Properties predicted by machine learning (not first-principles results)

LaScO3 (R-3)
functional: ML-r²SCAN
Debye temp.: 432 K

KMnS (Pnma)
functional: ML-r2SCAN+rVV10
Debye temp.: 247 K

Nb₂PtSe₄O₂ (C2/m)
functional: ML-r2SCAN+rVV10
Debye temp.: 227 K

ScFe5P3 (Pnma)
functional: ML-r²SCAN
Debye temp.: 525 K